Learned estimates of DFT results for possibly hypothetical materials (not first-principles results)

| Formula | Space group | Functional | Mean electron effective mass [electron masses] |
|---|---|---|---|
| cubic Cl6 Li1 Rb2 Sb1 | #225 | ML-r²SCAN+rVV10 | 0.65 |
| triclinic C10H9BrN4OS | #2 | ML-r²SCAN+rVV10 | 6.1 |
| triclinic Rb2Mn(SeO4)2·2H2O | #2 | ML-r²SCAN+U | 0.56 |
| orthorhombic Ca2 H8 Th1 | #71 | ML-r²SCAN | 0.92 |
| rhombohedral Br1 Os1 S1 Te3 | #167 | ML-r²SCAN+rVV10 | 0.63 |
| rhombohedral Ca3 In2 O18 Se6 | #167 | ML-r²SCAN | 1.65 |
| monoclinic C5H4BrSCuO | #14 | ML-r²SCAN+rVV10 | 4.0 |
| Ho2Ru2O7 pyrochlore | - | ML-r²SCAN | 1.26 |
| monoclinic Cs2 Ge1 S2 Se1 | #12 | ML-r²SCAN+rVV10 | 1.35 |
| Rb2Hg(CO3)2 | R-3m | ML-r²SCAN | 0.68 |
| orthorhombic Ag1 Li2 Nb1 S4 | #40 | ML-r²SCAN | 2.49 |
| monoclinic Cu1 Ga1 La1 O5 Sr1 | #9 | ML-r²SCAN | 1.26 |
| triclinic Ag4 F7 Na1 | #1 | ML-r²SCAN | 8.4 |
| KTl2SbF6 | C2/m | ML-r²SCAN+U | 0.83 |
| orthorhombic Fe4 Mg1 O7 | #63 | ML-r²SCAN | 10.0 |
| triclinic C9H9NO4 | #2 | ML-r²SCAN+rVV10 | 6.3 |
| orthorhombic Ba5 Bi2 Si1 | #62 | ML-r²SCAN+rVV10 | 0.81 |
| orthorhombic Cs1 La1 Mg1 Se3 | #63 | ML-r²SCAN+rVV10 | 0.74 |
| Na3Cr11S18 | C2/m | ML-r²SCAN | 3.5 |
| tetragonal Ga4 Te9 Tl2 | #83 | ML-r²SCAN | 0.36 |
| triclinic Mn1 Ni1 O12 V4 | #2 | ML-r²SCAN+U | 7.3 |
| monoclinic Al3 Au2 B10 Lu5 S30 | #15 | ML-r²SCAN | 1.89 |
| NaNb2PSe10 | C2/c | ML-r²SCAN+rVV10 | 2.13 |
| orthorhombic B3 F1 Ni6 O10 | #57 | ML-r²SCAN | 12.9 |